Approximate values from a learned model for known or invented materials (not first-principles results).

Ga$_6$Si$_3$Ir$_3$Rh$_2$Au$_4$ (space group Pmma, orthorhombic); ML-r²SCAN; electronic density of states N(E$_F$) with SO coupling: 0.229 per eV per atom